Properties predicted by machine learning for possibly hypothetical materials (not simulated directly):

When the HfSiO4/crystalline YZrN2 interface is calculated with ML-r²SCAN (remark: a learned potential made the glass; this method failed a lab check), the WF_eff is 3.62 eV.
We ran ML-r²SCAN on Re6Mn23 (space group Fmm2) and found that its formation energy from the elements is 0.07 eV/atom.
We ran ML-r²SCAN on the (001) surface of SiTi5As5 (space group Pmmm) and found that its surface energy σ is 0.75 J/m².
We ran ML-r²SCAN on the Al2O3/WSi interface, with 4.5 O/nm² at the interface (remark: a learned potential made the glass; this method failed a lab check) and found that its WF_eff is 4.69 eV.
When Sb0.33Te0.44Se0.23 glass is calculated with ML-r2SCAN with HSE06's shift (remark: a learned potential made the glass; this method failed a lab check), the estimated optical band gap (Tauc) is 0.76 eV.
We ran ML-r²SCAN on the (01-11) surface of Gd2O2Te (space group P-3m1) and found that its E_vac − E_VBM is 4.22 eV.
We ran ML-HSE06+SOC on Ge0.78125Si0.21875/ZnTe0.1875Se0.8125, pseudomorphic on Ge(001) (remark: this method failed a lab check) and found that its VBO (Si0.21875Ge0.78125 − ZnSe0.8125Te0.1875) is 1.02 eV.
When Pt2B(0001) on a BAs(110) substrate is calculated with ML-r2SCAN+rVV10 with HSE06 band edges (remark: this method failed a lab check), the n-SBH is 1.41 eV.